- β-(InxGa1−x)2O3 (x = 0.125)/β-AlGaO3 heterostructure, (−201) orientation, at the in-plane lattice constant of β-Al1.5In0.25Ga0.25O3: an ML model of a dielectric-dependent hybrid+SOC (remark: this method failed a lab check) conduction band offset ΔEc (positive if lower in the first layer) 1.0 eV
- Lu5Si3 on c-BN(110): ML-r2SCAN interfacial energy per unit area (γ_int) 2.7 J m⁻²